# Properties predicted by machine learning for real and hypothetical materials

Calculations on CrNiO6W (P-31c) with ML-r2SCAN+U yield a spacing of the two lowest conduction bands in the spin channel of the CBM of 0.01 eV. Calculations on CuNaNbO4 (R-3) with ML-r2SCAN+U yield a spacing of the two lowest conduction bands in the spin channel of the CBM of 0.01 eV. Calculations on Ac2CoMnO6 (R-3) with ML-r2SCAN+U yield a spacing of the two lowest conduction bands in the spin channel of the CBM of 1.18 eV. With ML-r²SCAN, we obtain for INpO8V2 (C2/m) a spacing of the two lowest conduction bands in the spin channel of the CBM of 0.17 eV. Calculations on AgCu2F8Ru (P-1) with ML-r²SCAN yield a spacing of the two lowest conduction bands in the spin channel of the CBM of 0.19 eV. Calculations on MnO6Pd (P-1) with ML-r2SCAN+U yield a spacing of the two lowest conduction bands in the spin channel of the CBM of 0.24 eV. Calculations on Tb6Tm4Re10O35 (Fd-3m) with ML-r²SCAN yield a spacing of the two lowest conduction bands in the spin channel of the CBM of 0.04 eV. Calculations on MnNa3O8Rh3 (R-3m) with ML-r2SCAN+U yield a spacing of the two lowest conduction bands in the spin channel of the CBM of 0.16 eV. With ML-r2SCAN+U, we obtain for NdCr19O48 (P1) a spacing of the two lowest conduction bands in the spin channel of the CBM of 0.01 eV. With ML-r2SCAN+U, we obtain for Fe2MgMnO12U2 (P21) a spacing of the two lowest conduction bands in the spin channel of the CBM of 0.01 eV. With ML-r2SCAN+rVV10, we obtain for Ni4I3Br3N4 (C2/m) a spacing of the two lowest conduction bands in the spin channel of the CBM of 0.05 eV. Calculations on Cu5K4O22Ta7 (P-1) with ML-r2SCAN+U yield a spacing of the two lowest conduction bands in the spin channel of the CBM of 0.06 eV.